README: all listed values are machine-learned estimates of what the stated method would give and should not be cited as calculations or measurements. Some random noise has been added.

When a film of Ti(0001) on ScN(001) (rock salt structure) with N at 0.40 monolayer coverage at the interface (remark: this method failed its lab check) is treated with ML-r2SCAN+rVV10, the interfacial work of separation is about 2.9 J/m2.
Modelling rock salt-type MgO(001) covered first with 13.6 atoms/nm² of H and then with Ru(0001) (remark: this method failed a lab check: a work of adhesion's change between two substrates) with ML-r2SCAN+rVV10, one finds that the interfacial work of separation is about 0.6 J/m².
The ML-r2SCAN value of the film-substrate work of separation (including relaxation, with the impurity remaining on the surface where it is more stable) for Pt(111) in contact with Ga-ended Ti2GaC(0001) (211 MAX structure) across an interface containing a sheet density of 1.4e15 P atoms per cm² (remark: not checked against measurements) is 0.80 J/m².
For the work of separation after relaxation of In(101) bonded to Al-ended LiAlO2(101) (γ-LiAlO2 structure) with a sheet density of 1.2e15 H atoms per cm² in between (remark: not checked against measurements), ML-r2SCAN yields 0.0 J/m2.
